ML-r²SCAN+U gives MnNiMo2F10 (space group C2/m) a d ln M/d ln V of 0.07. ML-r2SCAN gives LaMg14Zr7Mn7Ga2N31 (space group I41) a d ln M/d ln V of 0.64. ML-r²SCAN+U+rVV10 gives CrV3O10 (chromium vanadium oxide) (space group P-4m2) a d ln M/d ln V of 0.30. ML-r2SCAN predicts that the Ti-V-Ga compound TiV2Ga (space group Cmcm) has a d ln M/d ln V of 6.27. ML-r2SCAN gives the Sr-Fe compound SrFe5 (space group P6/mmm) a d ln M/d ln V of 0.49. ML-r²SCAN+U gives SrNiSn(PO4)3 (space group R3) a d ln M/d ln V of 0.52. ML-r2SCAN predicts that SmTh2Cr6B18 (samarium thorium chromium boride) (space group Immm) (remark: 4f moments left out) has a d ln M/d ln V of 4.49. ML-r2SCAN gives the V-Cu compound V4Cu3 (space group Cmme) a d ln M/d ln V of 6.74. ML-r2SCAN gives Cr4SiTe8 (space group F-43m) a d ln M/d ln V of 0.51. ML-r2SCAN predicts that V3Cr2B6 (vanadium chromium boride) (space group C2) has a d ln M/d ln V of 8.70. ML-r²SCAN+U gives Ba2AlMoO6 (barium aluminum molybdenum oxide) (space group P63/m) a d ln M/d ln V of 0.37. ML-r2SCAN predicts that the Ir-Co-Ga compound Ir2CoGa (space group Fm-3m) has a d ln M/d ln V of 0.49. ML-r2SCAN gives the Eu-In compound Eu3In (space group Pm-3m) a d ln M/d ln V of 0.04. ML-r2SCAN gives Mn2Ga6P (manganese gallium phosphide) (space group P3m1) a d ln M/d ln V of 1.27. ML-r²SCAN+rVV10 predicts that MnCo4O10 (space group R3m) has a d ln M/d ln V of 0.61. ML-r²SCAN+U predicts that NiCr2TeO6 (space group R3) has a d ln M/d ln V of 0.21. ML-r2SCAN predicts that Y3BeCrS7 (yttrium beryllium chromium sulfide) (space group P63) has a d ln M/d ln V of 0.24. ML-r²SCAN+U predicts that KFeSb2O7 (space group P-1) has a d ln M/d ln V of 0.00. ML-r²SCAN+rVV10 predicts that VIn9Pt2Se2S7 (space group R3m) has a d ln M/d ln V of 0.34. ML-r²SCAN+rVV10 predicts that CrS3 (chromium sulfide) (space group P21/m) has a d ln M/d ln V of 0.27. ML-r2SCAN gives Zr6FeSi (zirconium iron silicide) (space group Pm-3) a d ln M/d ln V of 1.78. ML-r2SCAN predicts that Mn2LaGaO6 (manganese lanthanum gallium oxide) (space group P21/c) has a d ln M/d ln V of 0.24. ML-r²SCAN+U predicts that Y4Ru6O19 (yttrium ruthenium oxide) (space group I23) has a d ln M/d ln V of 0.37. ML-r2SCAN gives the Mg-Mn-Pd-In compound Mg3MnPd2In3 (space group P-62m) a d ln M/d ln V of 0.36.